Estimated by a model fitted to DFT

Co2FeAl (110) [Fm-3m]/NiB (010) [Cmcm] interface by surrogate r2SCAN+rVV10 -> work of separation (WoS) 3.78 J/m2